Estimates, from a fitted model

# ML-estimated microhardness [GPa]; ML-estimated enthalpy of formation [eV/atom]
tetragonal C2 Nd1 O2 [P4/mbm], 5.0 -1.89
Zn$_{1.62}$Cd$_{1.38}$Se$_{2}$, 1.4 -0.53
Ca1 Fe2 Ge2, 4.7 -0.36
B3 Co2, 16 -0.25
Cu1 Dy1 Eu1 S3, 2.3 -1.93
Ca1 Si4, 7.0 -0.22
Ti$_{0.4}$V$_{0.6}$C, 34 -0.74
Pb$_{0.98}$Ba$_{0.02}$F$_{4}$, 1.4 -1.87
LiB$_{0.98}$Al$_{0.02}$C, 14 -0.46
Er2 Pt2 Se7, 2.3 -1.09
BaDyCuS3, 2.8 -1.95
orthorhombic Ce$_{0.91}$Ca$_{4.09}$Ge$_{4}$ [Pnma], 3.8 -0.75
Sc$_{0.2}$Zr$_{0.8}$B$_{2}$, 23 -1.05
RbHf2PS10, 2.1 -1.06
Au1 Co1 Cu1 Fe1, 2.5 0.05
Ni1 S1 Si1, 9 -0.54
Ti$_{2}$Al$_{0.51}$Ga$_{0.49}$C, 4.6 -0.79
hexagonal Si2 Te1 [P6$_{4}$22], 3.7 -0.09
Ge1 Hg1, 0.9 0.08
Eu1 Fe2, 3.1 0.00
Ge1 O2 Ti5, 11 -1.73
Al1 Mo1 Nb1 Se1, 5.5 -0.56
Sb5 Ta4 V2, 4.2 -0.24
Nd6 S2 Te7, 2.3 -1.83
Mg3 N1 P1, 8 -0.90
Hf1 Nb1 Pr1, 2.0 -0.04
Mg7 Ta6, 3.2 0.09
Sb3 Si1, 2.6 0.01
V$_{0.7}$Ta$_{0.3}$, 4.9 -0.10
orthorhombic Al2 Cl2 Ge1 O4 [Pnma], 6.5 -2.58
Cu1 Hf1 S4 Sc1, 3.8 -1.64
Rh1 Ta2, 6.5 -0.33